{"formula": "a-(La2O3)0.471(Sc2O3)0.21(SiO2)0.319", "xc": "ML-DFT (r2SCAN)", "remark": "a learned potential made the glass", "predicted Eg (with band tails) [eV]": 4.2}
{"formula": "a-(SiO2)0.639(Al2O3)0.259(Sc2O3)0.102", "xc": "ML-hybrid DFT (HSE06)", "remark": "a learned potential made the glass", "predicted Eg (with band tails) [eV]": 5.6}
{"formula": "amorphous Ge42Al19Te31S8", "xc": "ML-r2SCAN+D3", "remark": "a learned potential made the glass", "predicted Eg excluding tail states [eV]": 1.4}
{"formula": "amorphous Sb16As7Se36S41", "xc": "ML-hybrid DFT (HSE06)", "remark": "a learned potential made the glass", "predicted Eg excluding tail states [eV]": 1.9}
{"formula": "amorphous Ga88La12 oxynitride with 20% N", "xc": "ML-hybrid DFT (HSE06)", "remark": "a learned potential made the glass", "predicted Eg (with band tails) [eV]": 3.5}
{"formula": "a-Ge29As12Te33Se26 (at.%)", "xc": "ML-hybrid DFT (HSE06)", "remark": "a learned potential made the glass", "predicted Eg excluding tail states [eV]": 1.5}
{"formula": "a-Ge0.65Mg0.29W0.06O1.16N0.41", "xc": "ML-DFT (r2SCAN)", "remark": "a learned potential made the glass", "predicted Eg (with band tails) [eV]": 2.7}
{"formula": "a-Si0.63Sc0.32Al0.05O1.39N0.28", "xc": "ML-DFT (r2SCAN)", "remark": "a learned potential made the glass", "predicted Eg (with band tails) [eV]": 3.4}
{"formula": "a-Si0.69Al0.2La0.11O1.14N0.47", "xc": "ML-hybrid DFT (HSE06)", "remark": "a learned potential made the glass", "predicted Eg (with band tails) [eV]": 4.5}
{"formula": "a-Zn20Sb16Se64 (at.%)", "xc": "ML-hybrid DFT (HSE06)", "remark": "a learned potential made the glass", "predicted Eg excluding tail states [eV]": 1.9}
{"formula": "amorphous Sb13Te87", "xc": "ML-r2SCAN+D3", "remark": "a learned potential made the glass", "predicted Eg excluding tail states [eV]": 0.9}
{"formula": "a-Si9As44Se21S26 (at.%)", "xc": "ML-hybrid DFT (HSE06)", "remark": "a learned potential made the glass", "predicted Eg excluding tail states [eV]": 2.4}
{"formula": "a-(SiO2)0.701(Al2O3)0.299", "xc": "ML-DFT (r2SCAN)", "remark": "a learned potential made the glass", "predicted Eg (with band tails) [eV]": 4.6}
{"formula": "a-Si0.53Al0.34Y0.13O0.98N0.53", "xc": "ML-DFT (r2SCAN)", "remark": "a learned potential made the glass", "predicted Eg (with band tails) [eV]": 3.5}
{"formula": "a-(SrO)0.486(Al2O3)0.23(La2O3)0.122(SiO2)0.162", "xc": "ML-hybrid DFT (HSE06)", "remark": "a learned potential made the glass", "predicted Eg (with band tails) [eV]": 5.0}
{"formula": "amorphous Te77Sr23 oxide", "xc": "ML-DFT (r2SCAN)", "remark": "a learned potential made the glass", "predicted Eg (with band tails) [eV]": 2.5}
{"formula": "a-Si0.86La0.14O1.45N0.32", "xc": "ML-hybrid DFT (HSE06)", "remark": "a learned potential made the glass", "predicted Eg (with band tails) [eV]": 4.7}
{"formula": "amorphous Mg35Si35Ta30 oxide", "xc": "ML-hybrid DFT (HSE06)", "remark": "a learned potential made the glass", "predicted Eg (with band tails) [eV]": 5.1}
{"formula": "a-(SiO2)0.742(La2O3)0.176(Al2O3)0.082", "xc": "ML-hybrid DFT (HSE06)", "remark": "a learned potential made the glass", "predicted Eg (with band tails) [eV]": 5.7}
{"formula": "a-Ga19As51S30 (at.%)", "xc": "ML-hybrid DFT (HSE06)", "remark": "a learned potential made the glass", "predicted Eg excluding tail states [eV]": 1.9}
{"formula": "a-Si0.51Ti0.43Al0.06O1.09N0.59", "xc": "ML-hybrid DFT (HSE06)", "remark": "a learned potential made the glass", "predicted Eg (with band tails) [eV]": 2.9}
{"formula": "amorphous As43Ga7Si30Se20", "xc": "ML-hybrid DFT (HSE06)", "remark": "a learned potential made the glass", "predicted Eg excluding tail states [eV]": 2.0}
{"formula": "a-Si12Te88 (at.%)", "xc": "ML-hybrid DFT (HSE06)", "remark": "a learned potential made the glass", "predicted Eg excluding tail states [eV]": 1.3}
{"formula": "a-(MgO)0.56(TiO2)0.26(SiO2)0.18", "xc": "ML-hybrid DFT (HSE06)", "remark": "a learned potential made the glass", "predicted Eg (with band tails) [eV]": 4.5}
{"formula": "amorphous Si76Al19Ti5 oxide", "xc": "ML-DFT (r2SCAN)", "remark": "a learned potential made the glass", "predicted Eg (with band tails) [eV]": 3.5}
{"formula": "a-Si12As16Sb10Se62 (at.%)", "xc": "ML-hybrid DFT (HSE06)", "remark": "a learned potential made the glass", "predicted Eg excluding tail states [eV]": 2.4}
{"formula": "a-(GeO2)0.56(SrO)0.25(TiO2)0.19", "xc": "ML-DFT (r2SCAN)", "remark": "a learned potential made the glass", "predicted Eg (with band tails) [eV]": 3.5}
{"formula": "a-Ga10Si19As21S50 (at.%)", "xc": "ML-r2SCAN+D3", "remark": "a learned potential made the glass", "predicted Eg excluding tail states [eV]": 2.1}
{"formula": "a-Ga28As44Se17S11 (at.%)", "xc": "ML-hybrid DFT (HSE06)", "remark": "a learned potential made the glass", "predicted Eg excluding tail states [eV]": 2.1}
{"formula": "a-(TiO2)0.51(SiO2)0.28(SrO)0.21", "xc": "ML-hybrid DFT (HSE06)", "remark": "a learned potential made the glass", "predicted Eg (with band tails) [eV]": 4.4}
{"formula": "a-Ge20Sb8Se72 (at.%)", "xc": "ML-r2SCAN+D3", "remark": "a learned potential made the glass", "predicted Eg excluding tail states [eV]": 1.7}
{"formula": "amorphous Si51Mg37Sr12 oxynitride with 20% N", "xc": "ML-DFT (r2SCAN)", "remark": "a learned potential made the glass", "predicted Eg (with band tails) [eV]": 3.4}